Rough figures, taken from calculations and perturbed at random

When a single Sn atom replacing Hf and the O_i defect side by side in monoclinic HfO2 (space group P21/c) is calculated with approximate HSE06, the fixed-charge binding energy (q = -2) is 0 eV. When the H_i defect in the first coordination shell of a vacancy left by a missing Ge atom in SiGe, ordered as zinc blende (the real alloy is random) is calculated with approximate HSE06 (remark: v_Ge–H_i(-1) can rearrange into a lower defect; v_Ge(0) can rearrange into a lower defect), the energy lowering upon pairing, v_Ge(0) + H_i(-1) → v_Ge–H_i(-1) is 2.21 eV.